Machine-learning estimates, not calculations

Q: What does surrogate r2SCAN+rVV10 give for BaNb₄O₆(001) grown on NbTe₄(100)?
A: The work of separation is 0.85 J/m².